Estimates, from a fitted model

# ML-estimated elastic constant C44 [gigapascals]; ML-estimated highest phonon frequency [cm⁻¹]
Sc₃Mn₃In₇Si₅, 57 380
Ti₀.₉₄Sc₀.₀₆C₁.₉₇, 100 1100
Nb1.0152Ga0.1128Se2 (R3m), 32 330
ZnH₂, 14 1800
GeC, 180 770
Cr₀.₉Rh₀.₁CoNi, 140 300
LuFe₂B₂N, 110 940
NiSiO₃ (R3̄c), 100 950
CrPt₈, 100 200
Co₀.₁₅Ni₀.₈₅, 120 300
Ce₃Sb₄, 33 180
Ce₃N₄, 67 640
K₀.₉₄Cs₀.₀₆RbCl₂, 5.4 160
Mg₁₅CuTe₁₆ (P4/mmm), 19 270
CsYF₄, 17 440
Pb₃CdNb₂O₉, 48 800
Nd0.1Ba0.9, 10 100
V₀.₈₉Dy₀.₁₁, 35 310
RhCoPd, 100 240
EuTi₀.₉₇Nb₀.₀₃O₃, 110 580
TaMnNi, 100 340
Zn2Ge, 40 190
Ni₅GaB₂, 100 640
CeFeZn₅, 54 250
PrGaCo11, 69 330
Rh₃Si, 100 350
YHfNi₂B₂, 80 600
Mg₃Zr₂Cl₉, 15 380
Ni₂Ge, 40 290
RbLiHoClO₅, 21 970
Al₃Tb₀.₉Y₀.₁, 67 330
Sn0.2Au0.8, 28 140